These calculated values have been blurred a little, so none is exact

The C_O-Lu_Hf pair in monoclinic HfO2 (space group P21/c) was studied in approximate HSE06, where its association energy for C_O(-2) + Lu_Hf(-1) → C_O–Lu_Hf(-3) equals -0.84 eV.